Estimates, from a fitted model

For each compound: ML-estimated forbidden gap [electron-volts]; ML-estimated bulk modulus [GPa]; ML-estimated mean atomic volume [Å³ per atom]
Cd₀.₉Zn₀.₁As₂: 0.98 46.2 25.1
K2NiGe3Se8: 1.66 21.2 27.2
EuSmAuSe₃: 1.50 53 25.3
InAgTe₀.₁SeS₀.₉ [Cc]: 1.49 46.5 25.9
K4Li0.2Na1.8Si6O15: 6.75 51 14.53
Nd₃GaS₆: 2.51 74 22.8
In₀.₂₉Ga₀.₇₁N: 2.35 171 12.51
CsTl₀.₈₄₆K₀.₀₅₄Cl₃: 2.49 16.8 33.0